Estimates for ideal, clean interfaces

ML-predicted r2SCAN+rVV10 gives Fm-3m YH2(111) covered by P6/mmm MgB2(0001) a separation work of 3.2 J/m².

ML-predicted r2SCAN+rVV10 predicts that Ca(111) on TiC(110) (rock salt structure) (remark: this method has passed no lab check, and failed one on pairs that react) has an ideal work of separation (W_sep) of 2.96 J/m².

ML-predicted r2SCAN+rVV10 gives Fm-3m CdF2(110) covered by Pm-3m HoTl(100) (remark: this method failed a lab check: work of separation) a separation work of 3.71 J/m².

ML-predicted r2SCAN+rVV10 predicts that P4mm BaTiO3(110) covered by Pnma SrRuO3(100) (remark: this method failed a lab check: work of separation) has a separation work of 3.24 J/m².

ML-predicted r2SCAN+rVV10 gives I4/mmm Rb2CaH4(001) covered by P6_3/mmc Ti2AlC(0001) (remark: this method failed a lab check: work of separation) a separation work of 0.97 J/m².

ML-predicted r2SCAN+rVV10 gives Cmcm BaCu4S3(010) covered by Fd-3m Si(111) a separation work of 0.68 J/m².

ML-predicted r2SCAN+rVV10 gives P2_12_12_1 Ag2SiO3(011) covered by Pm-3m MgPd(110) (remark: this method failed a lab check: work of separation) a separation work of 2.19 J/m².

ML-predicted r2SCAN+rVV10 gives I4/m Ti4O5(001) covered by P6/mmm VB2(10-12) a separation work of 2.97 J/m².

ML-predicted r2SCAN+rVV10 gives Fm-3m Pt(111) covered by P4_2/mnm TaO2(101) a separation work of 4.15 J/m².

ML-predicted r2SCAN+rVV10 gives Fm-3m ErAs(100) covered by P6/mmm TiB2(10-12) a separation work of 2.07 J/m².

ML-predicted r2SCAN+rVV10 predicts that Pbca ZnSb(100) covered by Fd-3m YRh2(110) (remark: this method failed a lab check: work of separation) has a separation work of 2.62 J/m².

ML-predicted r2SCAN+rVV10 predicts that P6_3/mmc AuSn(10-10) covered by Pnma IrGe(011) has a separation work of 2.14 J/m².

ML-predicted r2SCAN+rVV10 predicts that P6_3mc AlN(10-10) covered by Pm-3n Nb3Pt(100) (remark: this method failed a lab check: work of separation) has a separation work of 3.62 J/m².

ML-predicted r2SCAN+rVV10 gives I-42d CuBSe2(101) covered by Fm-3m Rb2S(110) a separation work of 0.84 J/m².

ML-predicted r2SCAN+rVV10 gives Immm RbO(001) covered by F-43m CdSe(110) a separation work of 0.3 J/m².

ML-predicted r2SCAN+rVV10 predicts that P6_3/mmc ScTe(10-10) covered by I4/mmm Pt2Si(101) has a separation work of 1.36 J/m².

ML-predicted r2SCAN+rVV10 gives P63/mmc La(0001) on P-6m2 MoP(10-11) a separation work of 3.12 J/m².

ML-predicted r2SCAN+rVV10 gives P42/mnm MoO2(100) on Fm-3m RbI(110) (remark: this method failed a lab check: work of separation) a separation work of 0.29 J/m².

ML-predicted r2SCAN+rVV10 predicts that C2/c Y2MoO6(110) covered by I-42d CuGaS2(103) has a separation work of 1.02 J/m².

ML-predicted r2SCAN+rVV10 predicts that Pm-3m HfIr3(110) covered by Pm-3m YMg(110) has a separation work of 4.7 J/m².

ML-predicted r2SCAN+rVV10 gives I4/mmm Na4OI2(001) covered by R3m KNO3(11-20) a separation work of 0.22 J/m².

ML-predicted r2SCAN+rVV10 gives R-3m B6O(01-12) on Cmcm Ta3N5(110) a separation work of 2.22 J/m².

ML-predicted r2SCAN+rVV10 predicts that Fm-3m Pt(111) on Fd-3m C(100) (remark: this method failed a lab check: work of separation) has a separation work of 4.42 J/m².

ML-predicted r2SCAN+rVV10 gives R-3m RbLaO2(10-14) covered by Fd-3m LaRh2(100) (remark: this method failed a lab check: work of separation) a separation work of 1.29 J/m².